Learned estimates of DFT results for materials that may not exist

Pd5AuTe in P4/mmm by ML-r2SCAN meta-GGA → plasma frequency ωp 4.59 eV
La2Ti4O11 in C2/c, (10-1) surface, from the bulk band edges by ML-HSE06 hybrid DFT → ionization potential (IP) 7.79 eV
Li2NbVS4 in P-6m2, Li vacancy by ML-r2SCAN+rVV10 with HSE06 band edges (remark: further charges may be stable) → charge-state transition level (0/-1) referenced to the VBM 0.04 eV
amorphous La34Si27As20Se19 by ML-r2SCAN meta-GGA (remark: a learned potential made the glass) → static relative permittivity 21.4
ScPd3 on CdS(000-1) by ML-r2SCAN meta-GGA → specific interfacial energy 0.06 J/m2
ordered MgTe0.875S0.125 in I23, no. 197 by ML-r2SCAN meta-GGA → average linear thermal expansivity at T = 300 K 6.4 10⁻⁶/K
Sn3Be4GeAs6P2 in I-42d, no. 122 by ML-r2SCAN meta-GGA (remark: without LO-TO splitting) → highest phonon wavenumber at q = 0 (without LO–TO splitting) 577 cm^-1
β-Na2PO3F by ML-r2SCAN meta-GGA → electron band mass 0.54 m₀
barium sulphate (BaSO4) in Pnma, no. 62, substitutional N impurity at the O site (NO) by ML-r2SCAN with HSE06 band edges (remark: further charges may be stable) → charge-state transition level (0/-1) referenced to the VBM 2.81 eV
magnesium tin nitride (MgSnN2) in Pna21, no. 33, substitutional Bi impurity at the Sn site (BiSn) by ML-DD-RSH-CAM (remark: further charges may be stable) → charge-state transition level (+1/0) referenced to the VBM 2.24 eV
interface of Si with Si0.59375Ge0.3125Sn0.09375, (001) orientation, at the in-plane lattice constant of Si0.25Ge0.75 by ML-HSE06 + SOC (remark: this method failed a lab check) → barrier height for holes going from Si to Si0.59375Ge0.3125Sn0.09375 -0.26 eV
BL TaOsTe4 by ML-r2SCAN+rVV10 (remark: this method failed a lab check) → work of adhesion 0.364 J/m2
Cd0.25Mg0.75S0.0625Te0.9375/MgTe on Zn0.4375Cd0.5625Te(110) by ML-HSE06 + SOC (remark: this method failed a lab check) → barrier height for holes going from Cd0.25Mg0.75S0.0625Te0.9375 to MgTe 0.16 eV
Sb(0001) deposited on β-gallia-structured Al2O3(100) by ML-r2SCAN+rVV10 with HSE06 band edges → φBn 3.10 eV
Cu3Au(111)/1L-MoSSe (S side down) contact by ML-r2SCAN+rVV10 with HSE06 band edges (remark: this method failed a lab check) → φBn 0.39 eV
Bi2O2IBr in P4mm, no. 99 by ML-r2SCAN meta-GGA → ε∞ (r2SCAN) 6.51